ML-r2SCAN+rVV10 with HSE06 band edges gives the Ru(10-10)/Bi2O2Te(112) interface (remark: this method failed a lab check) an electron barrier height of -0.45 eV.
ML-r2SCAN+rVV10 with HSE06 band edges predicts that the Sc3InN(100)/BaZrN2(001) interface (remark: this method failed a lab check) has an electron barrier height of -0.03 eV.